Estimates, from a fitted model

ML-estimated highest phonon frequency [THz]:
Cu0.58Se0.42O = 22.8
KInN4H8 = 99.7
SrBi2O4 (strontium bismuth oxide) = 19.2
DyLiMoO4 (dysprosium lithium molybdenum oxide) (F-43m) = 22.3
B4Ag = 34.0
ordered Ca0.5Ba0.5F2 = 10.7
InPBr = 11.5
Ba4Nd2Si2O11 = 27.7
EuAgGe3 (europium silver germanide) = 6.73
K2ZnC2O6 = 41.8
VLuSBrO6 = 39.6
ScSbO4 = 24.0
YErV2O8 = 27.0
Rb2Si0.4Ti0.6F6 = 21.9
C0.97Sn0.03F4 = 43.0
DyAs0.97P0.03O4 = 27.3